Estimated by a model fitted to DFT

We ran ML-r²SCAN+rVV10 on the CoSi₂(110) [Fm3̄m]/HfRu(100) [Pm3̄m] interface and found that its work of separation is 4.53 J/m^2.
We ran ML-r²SCAN+rVV10 on the MnPd(001) [P4/mmm]/Bi₂SiO₅(110) [Cmc2₁] interface (remark: this method failed a lab check: work of separation) and found that its work of separation is 1.79 J/m^2.
We ran ML-r²SCAN+rVV10 on the Sn(110) [I4₁/amd]/TaVO₅(100) [Pnma] interface (remark: this method failed a lab check: work of separation) and found that its work of separation is 0.42 J/m^2.
We ran ML-r²SCAN+rVV10 on the Nb₅Si₃(100) [I4/mcm]/Li(110) [Im3̄m] interface and found that its work of separation is 2.14 J/m^2.